# A fitted model's guesses for possibly hypothetical materials (not simulated directly)

| formula | symmetry | case | theory | remark | result |
|---|---|---|---|---|---|
| ScCuSb2 | P4/nmm, No. 129 | - | ML-PBEsol with spin–orbit coupling | - | resistivity at 300 K 23.5 μΩ cm |
| amorphous La75Al13Ba12 oxide | - | - | ML-DFT (r2SCAN) | a learned potential made the glass | static dielectric constant 23.1 |
| TiC | P6_3/mmc, No. 194 | (11-22) facet | ML-DFT (r2SCAN) | - | work function 3.54 eV |
| P63/mmc Ta2AlC(0001) on C2/m TaAs2(20-1) | - | - | ML-r²SCAN+rVV10 | this method failed a lab check | work of separation 3.92 J/m² |
| cubic LaSe (100)/rhombohedral LaCuO2 (01-12) Schottky contact | - | - | ML-r²SCAN+rVV10 with HSE06 band edges | this method failed a lab check | electron barrier 0.49 eV |
| amorphous SiO2/HfO2 with an oxide layer of 50% Ho and 50% Sc | - | - | ML-DFT (r2SCAN) | a learned potential made the glass; this method failed a lab check; the HfO2 is largely crystalline | threshold shift -0.247 V |
| AcAl3 | Cmcm, No. 63 | (011) facet | ML-DFT (r2SCAN) | - | work function 3.68 eV |
| cubic BaSnO3 (100) covered by hexagonal La (0001) | - | - | ML-r²SCAN+rVV10 | this method failed a lab check | work of separation 3.61 J/m² |